Estimated by a model fitted to DFT

[surrogate r2SCAN+rVV10] AuSn(0001) on a NbTe2(10-1) substrate: work of separation (WoS) = 0.7 J m⁻²